Properties predicted by machine learning for materials that may not exist (not first-principles results)

Q: What does ML-r2SCAN+rVV10 with HSE06 band edges give for 1L-GaS/NbN(100) (remark: this method failed a lab check)?
A: The ΦBn is 0.3 eV.

Task: estimate the ML-r2SCAN+rVV10 with HSE06 band edges result for 1L-GaTe/Pd(111) (remark: this method failed a lab check).
Answer: ΦBn 1.0 eV